Surrogate-model predictions

hexagonal La2O3 (P-3m1), molybdenum atom occupying a lanthanum site paired with a cobalt atom at an interstitial site by ML-predicted HSE06 → binding energy of the -1 complex 1.1 eV
monoclinic HfO2 (P21/c), complex of a Be_Hf substitution and a Ta_Hf substitution by ML-HSE06 → energy released by the reaction Be_Hf(-2) + Ta_Hf(-1) → Be_Hf–Ta_Hf(-3) -0.13 eV
Y3Al5O12, +5 state of Sb(i), garnet by ML-predicted HSE06 → diffusion barrier 1.9 eV
bulk 2H-MoS2, 1NN complex of a single N atom replacing S with Li at a site normally held by Mo by surrogate HSE06 → binding energy (positive if they attract) (Li_Mo(-1) + N_S(0) → Li_Mo–N_S(-1)) 0.6 eV
low quartz (SiO2), Fe_i defect directly beside Be at a site normally held by Si by surrogate HSE06 (remark: shallow levels aren't counted) → +1/0 ionization level above the VBM 2.33 eV
zinc-blende ZnSe (F-43m), sulfur atom occupying a selenium site beside chlorine replacing a selenium atom by ML-HSE06 → binding energy (positive if they attract) (Cl_Se(+1) + S_Se(0) → Cl_Se–S_Se(+1)) 0.07 eV
monoclinic ZrO2 (P21/c), complex of the Cu_i defect and a single B atom replacing Zr at nearest-neighbour separation by ML-estimated HSE06 → binding energy (positive if they attract) (B_Zr(+1) + Cu_i(+2) → B_Zr–Cu_i(+3)) 1.37 eV
anatase TiO2 (I41/amd), interstitial H next to interstitial vanadium (V, which isn't a vacancy) by ML-predicted HSE06 (remark: shallow levels aren't counted) → (4+/3+) thermodynamic transition level above the valence band edge 2.6 eV
wurtzite AlN, nearest-neighbor pair of Sn in place of one Al atom and Cl on the N site by ML-estimated HSE06 → binding energy (Fermi level at the conduction band's bottom) 1.47 eV
bixbyite Y2O3, nickel in place of one yttrium atom paired with interstitial fluorine by ML-predicted HSE06 → pair binding energy (Ni_Y(-1) + F_i(-1) → Ni_Y–F_i(-2)) 0.06 eV
bulk 2H-WSe2, As on the W sublattice adjacent to a single Se vacancy by ML-HSE06 → neutral-state association energy 0.66 eV
In2O3 (Ia-3), nickel migration by the interstitial mechanism, bixbyite, charge +3 by ML-predicted r2SCAN → long-range migration barrier 1.19 eV
zinc-blende GaSb (F-43m), Ca on Ga's site next to Si on Ga's site by ML-HSE06 → pair binding energy for a Fermi level at the valence band's top 0.32 eV
sapphire (Al2O3), nearest-neighbor pair of a H interstitial and Sn on the Al site by ML-predicted HSE06 (remark: shallow levels aren't counted) → 0/-1 transition level relative to the CBM (downward) 1.63 eV
beta-Ga2O3, substitutional Ba on the Ga sublattice paired with a Li interstitial by ML-HSE06 → binding energy in the neutral charge state 3.65 eV
In0.5Ga0.5As, with In and Ga in alternate (001) planes (the real alloy is mostly random), Ca_In-Zr_In complex by ML-HSE06 → pair binding energy at total charge 0 0.28 eV